Estimated by a model fitted to DFT

{"formula": "NdHg(110) [Pm3̄m] with a LaCu₂(0001) [P6/mmm] overlayer", "xc": "surrogate r2SCAN+rVV10", "interfacial work of separation [J/m^2]": 2.19}
{"formula": "Mo(111) [Im3̄m] with a TiGa₃(001) [I4/mmm] overlayer", "xc": "surrogate r2SCAN+rVV10", "interfacial work of separation [J/m^2]": 4.21}
{"formula": "TiIr₃(110) [Pm3̄m] with an Ag(110) [Fm3̄m] overlayer", "xc": "surrogate r2SCAN+rVV10", "interfacial work of separation [J/m^2]": 2.88}
{"formula": "Si₃N₄(112̄0) [P6₃/m] with a MgGeAs₂(110) [I4̄2d] overlayer", "xc": "surrogate r2SCAN+rVV10", "interfacial work of separation [J/m^2]": 1.82}